Ti0.55Si0.45O1.085N0.61 glass
functional: ML-hybrid DFT (HSE06)
remark: a learned potential made the glass
estimated gap with tail states: 2.9 eV

(TiO2)0.44(GeO2)0.31(MgO)0.25 glass
functional: ML-DFT (r2SCAN)
remark: a learned potential made the glass
estimated gap with tail states: 3.2 eV

Si16Sb14Te70 glass (at.%)
functional: ML-r2SCAN+D3
remark: a learned potential made the glass
estimated band gap excluding tail states: 1.1 eV

Si0.63Y0.26La0.11O1.004N0.541 glass
functional: ML-hybrid DFT (HSE06)
remark: a learned potential made the glass
estimated gap with tail states: 4.4 eV

(Al2O3)0.258(MgO)0.39(SiO2)0.201(SrO)0.151 glass
functional: ML-hybrid DFT (HSE06)
remark: a learned potential made the glass
estimated gap with tail states: 5.0 eV

(SiO2)0.667(Y2O3)0.287(Ta2O5)0.047 glass
functional: ML-DFT (r2SCAN)
remark: a learned potential made the glass
estimated gap with tail states: 4.4 eV

As17Te83 glass (at.%)
functional: ML-r2SCAN+D3
remark: a learned potential made the glass
estimated band gap excluding tail states: 0.9 eV

(TiO2)0.81(Sc2O3)0.101(La2O3)0.089 glass
functional: ML-DFT (r2SCAN)
remark: a learned potential made the glass
estimated gap with tail states: 3.1 eV